B$_4$As$_3$P (Pmc2$_1$, orthorhombic), at 300 kelvin
functional: ML-DFT (r2SCAN)
isotopically pure lattice thermal conductivity: 261 W m⁻¹ K⁻¹

Rb$_4$Ge$_2$S$_9$ (P-1, triclinic), at 300 kelvin
functional: ML-r²SCAN+rVV10
isotopically pure lattice thermal conductivity: 0.51 W m⁻¹ K⁻¹

Ca2GeO4 (I-42d), temperature: 300
functional: ML-DFT (r2SCAN)
r2SCAN-BTE orientationally averaged lattice thermal conductivity at 300 K in the isotopically pure limit: 4.4 W m⁻¹ K⁻¹

TbSc4Al3S9O3 (Pmc21)
functional: ML-DFT (r2SCAN)
r2SCAN-BTE orientationally averaged lattice thermal conductivity at 300 K in the isotopically pure limit: 3.00 W m⁻¹ K⁻¹

Pd$_3$Sc$_2$S$_6$ (Im-3m, cubic), at 300 kelvin
functional: ML-r²SCAN+rVV10
isotopically pure lattice thermal conductivity: 3.6 W m⁻¹ K⁻¹

K$_2$Na$_2$CdSbAs (R3m, rhombohedral)
functional: ML-r²SCAN+rVV10
r2SCAN-BTE orientationally averaged lattice thermal conductivity at 300 K in the isotopically pure limit: 0.94 W m⁻¹ K⁻¹

tetragonal Zn4TeSeS2 (#121), at 300 K
functional: ML-r²SCAN+rVV10
isotopically pure lattice thermal conductivity: 14.2 W m⁻¹ K⁻¹

CaMn2SnO6 (P42/n), at 300 K
functional: ML-r²SCAN+U
isotopically pure lattice thermal conductivity: 4.6 W m⁻¹ K⁻¹

Li$_2$Ca$_3$Ac$_3$P$_9$H$_{10}$ (Cm, monoclinic), at 300 kelvin
functional: ML-DFT (r2SCAN)
isotopically pure lattice thermal conductivity: 1.87 W m⁻¹ K⁻¹

La(CN$_2$)Br (P2$_1$/m, monoclinic), at 300 kelvin
functional: ML-DFT (r2SCAN)
isotopically pure lattice thermal conductivity: 3.19 W m⁻¹ K⁻¹

Rb$_2$CdCu$_2$SnS$_7$ (I-4, tetragonal), at 300 kelvin
functional: ML-DFT (r2SCAN)
isotopically pure lattice thermal conductivity: 0.77 W m⁻¹ K⁻¹

Ba$_4$Se$_3$Te (R-3m, rhombohedral), at 300 kelvin
functional: ML-r²SCAN+rVV10
isotopically pure lattice thermal conductivity: 5.2 W m⁻¹ K⁻¹

C$_{18}$H$_{17}$Cl$_2$NO$_5$ (P1, triclinic), at 300 kelvin
functional: ML-DFT (r2SCAN)
isotopically pure lattice thermal conductivity: 1.24 W m⁻¹ K⁻¹

BaRuTeO$_6$ (P-31c, trigonal), at 300 kelvin
functional: ML-DFT (r2SCAN)
isotopically pure lattice thermal conductivity: 4.9 W m⁻¹ K⁻¹

Ca$_2$MgTeO$_6$ (C2/m, monoclinic), at 300 kelvin
functional: ML-DFT (r2SCAN)
isotopically pure lattice thermal conductivity: 4.5 W m⁻¹ K⁻¹

half-Heusler HoPtSb, at 300 kelvin
functional: ML-DFT (r2SCAN)
isotopically pure lattice thermal conductivity: 6.0 W m⁻¹ K⁻¹

Ga$_2$GePS$_3$ (P2/m, monoclinic)
functional: ML-r²SCAN+rVV10
r2SCAN-BTE orientationally averaged lattice thermal conductivity at 300 K in the isotopically pure limit: 10.7 W m⁻¹ K⁻¹

NaSr$_3$PC$_3$O$_{12}$ (Pm, monoclinic), at 300 kelvin
functional: ML-DFT (r2SCAN)
isotopically pure lattice thermal conductivity: 1.10 W m⁻¹ K⁻¹

LiNbSe$_2$ (P6$_3$/mmc, hexagonal)
functional: ML-r²SCAN+rVV10
r2SCAN-BTE orientationally averaged lattice thermal conductivity at 300 K in the isotopically pure limit: 10.4 W m⁻¹ K⁻¹

Tm$_2$GaBiO$_6$ (Pnma, orthorhombic), at 300 kelvin
functional: ML-DFT (r2SCAN)
isotopically pure lattice thermal conductivity: 3.9 W m⁻¹ K⁻¹

C$_{15}$H$_{11}$BrO (P-1, triclinic), at 300 kelvin
functional: ML-r²SCAN+rVV10
isotopically pure lattice thermal conductivity: 1.58 W m⁻¹ K⁻¹

MnTlAlSe$_4$ (I-4, tetragonal), at 300 kelvin
functional: ML-r²SCAN+rVV10
isotopically pure lattice thermal conductivity: 1.48 W m⁻¹ K⁻¹

Li$_6$Zr$_2$MnS$_9$ (C2/m, monoclinic), at 300 kelvin
functional: ML-r²SCAN+rVV10
isotopically pure lattice thermal conductivity: 2.12 W m⁻¹ K⁻¹

Ca$_4$Ti$_3$SnGe$_4$O$_{20}$ (P-1, triclinic)
functional: ML-DFT (r2SCAN)
r2SCAN-BTE orientationally averaged lattice thermal conductivity at 300 K in the isotopically pure limit: 2.58 W m⁻¹ K⁻¹